Estimates, from a fitted model

Columns: ML-estimated second-order elastic constant C11 [GPa]; ML-estimated thermal conductivity [W/(cm K)]
AlAs0.07Sb0.93, 87 0.23
Ce0.28Ho0.72, 56 0.08
Hf2 O7 Sm2, 310 0.020
Y2Zr2O7 pyrochlore, 310 0.022
Zn0.98Au0.02, 148 0.9
Cu1 Sb1 Ti1, 169 0.067
Hg1 Mn3, 119 0.10
LiBrO3 (P213), 64 0.014
Ti0.51V0.49, 149 0.19
FeGeRh, 241 0.058
Hf(TeO4)2, 272 0.057
Se0.01Pt0.99, 335 0.53
Yb0.6Eu0.4AsO4, 207 0.048
Br1 Cl1 Eu1, 64 0.010
Nb0.8Mo0.2, 274 0.50
NbFe12, 225 0.23